These calculated values have been blurred a little, so none is exact

{"compound": "alpha-quartz SiO2", "space_group": "P3221", "system": "Mg at a site normally held by Si paired with a single Cu interstitial at nearest-neighbour distance", "method": "approximate HSE06", "remark": "Mg_Si–Cu_i can rearrange into a lower defect; the host may rearrange around Mg_Si(0)", "stabilization energy of the pair in Mg_Si(0) + Cu_i(+2) → Mg_Si–Cu_i(+2) [eV]": 1.86}
{"compound": "zinc-blende GaAs", "space_group": "F-43m", "system": "Ga on As's site next to Sn on Ga's site", "method": "approximate HSE06", "remark": "Ga_As–Sn_Ga(0) can rearrange into a lower defect", "binding energy associated with Ga_As(-1) + Sn_Ga(+1) → Ga_As–Sn_Ga(0) [eV]": 0.49}